Machine-learning estimates, not calculations

estimated HSE06 gives Zr_i^+2 in WS2 (bulk 2H) an activation energy for migration of 1.58 eV.

surrogate HSE06 gives W_Ge–V_Ge pair [+1] in Ge (Fd-3m) (diamond-cubic) a rate-limiting migration barrier of 1.67 eV.

surrogate r2SCAN predicts that interstitial I atoms with charge +1 in La2O3 (P-3m1) (hexagonal) has a migration barrier of 0.96 eV.

ML-estimated HSE06 gives the Co_Si-V_Si pair carrying total charge +1 in silicon an activation energy for migration of 1.3 eV.

ML-HSE06 gives Nb migration by the interstitial mechanism in ZrO2 (P42/nmc) (tetragonal, charge +3) a migration barrier of 2.28 eV.

surrogate r2SCAN predicts that Cr interstitial, q = -1 in SiGe, ordered as zinc blende (the real alloy is random) has a hopping barrier for long-range diffusion of 0.76 eV.

surrogate HSE06 predicts that Zr in interstitial configuration in charge state +2 in diamond has a migration barrier of 2.82 eV.

ML-predicted HSE06 gives Mn on interstitial sites in charge state +2 in LiTaO3 (R3c) (rhombohedral) a migration barrier of 1.56 eV.

ML-predicted r2SCAN predicts that vacancy-mediated W diffusion in GaAs (F-43m) (zinc-blende, on Ga's site, paired with a vacancy of Ga, charge 0) has a migration enthalpy of 2.19 eV.

ML-predicted r2SCAN gives the Ni interstitial carrying total charge +2 in SrTiO3 (tetragonal) a migration barrier of 1.94 eV.

surrogate r2SCAN predicts that the Si_C–V_C complex in TaC (Fm-3m) (rock-salt) has a migration energy of 4.07 eV.

ML-r2SCAN predicts that W(Al) diffusing via V(Al) in charge state -2 in α-Al2O3 has a migration barrier of 3 eV.